## AlGa$_2$As$_3$(2$\bar{1}$0) surface (P1, no. 1)
ML-r²SCAN results
IP: 5.34 eV

## La$_2$YInO$_6$(111) surface (P2$_1$/c, no. 14)
ML-r²SCAN results
IP: 5.74 eV

## RaHfO$_3$(010) surface (Pbcm, no. 57)
ML-r²SCAN results
IP: 4.41 eV

## SrAgBiTe$_3$(001) surface (P2$_1$/m, no. 11)
ML-r2SCAN+rVV10 results
IP: 5.08 eV

## CsBiDy2O6 (R-3), (0001) surface
ML-r²SCAN results
remark: 4f levels left out
IP: 4.36 eV

## CsAlW$_2$O$_8$(0001) surface (R$\bar{3}$m, no. 166)
ML-r²SCAN results
IP: 6.16 eV

## KYCu2O4 (P4/mmm), (001) surface
ML-r²SCAN results
IP: 1.56 eV

## Cs2SiP2 (Ibam), (010) surface
ML-r²SCAN results
IP: 1.90 eV

## K$_{16}$Te$_3$SeO$_{20}$(110) surface (Pmn2$_1$, no. 31)
ML-r²SCAN results
IP: 3.17 eV

## SmLi$_3$Se$_3$(0001) surface (R$\bar{3}$, no. 148)
ML-r²SCAN results
remark: 4f levels left out
IP: 4.97 eV

## Ca$_3$PbS$_4$(11$\bar{2}$3) surface (R$\bar{3}$m, no. 166)
ML-r²SCAN results
IP: 4.67 eV

## Rb$_2$KAlO$_3$(111) surface (Cmme, no. 67)
ML-r²SCAN results
IP: 2.36 eV